1. MgO6PSc2 (P1): ML-HSE06 hybrid DFT electronic contribution to the dielectric constant 3.6